Output of a DFT surrogate for possibly hypothetical materials

Calculations on Br in the Ni matrix (T = 600 K) with ML-r2SCAN meta-GGA yield an intergranular segregation free energy of -1.27 eV.
Calculations on InGaAs (In fraction 0.3125)/In₀.₃₇₅Al₀.₆₂₅As₀.₅Sb₀.₅, pseudomorphic on InP(001) with ML-HSE06 + spin-orbit coupling (remark: this method failed a lab check) yield an Ev(In₀.₃₁₂₅Ga₀.₆₈₇₅As) - Ev(In₀.₃₇₅Al₀.₆₂₅As₀.₅Sb₀.₅) of -0.19 eV.
With ML-r²SCAN+rVV10 with HSE06 band edges, we obtain for the Th_P defect in CsTh₂As₂P (space group P3̄m1, no. 164) (in the growth that favours it most) (remark: further charges may be stable) an E_form (EF at midgap) of 2.19 eV.
Calculations on Hg0.4375Mg0.5625Se/Hg0.0625Cd0.9375Se0.875Te0.125 on ZnTe(001) with ML-HSE06 + spin-orbit coupling (remark: this method failed a lab check) yield an Ev(Hg₀.₄₃₇₅Mg₀.₅₆₂₅Se) - Ev(Hg₀.₀₆₂₅Cd₀.₉₃₇₅Se₀.₈₇₅Te₀.₁₂₅) of -0.33 eV.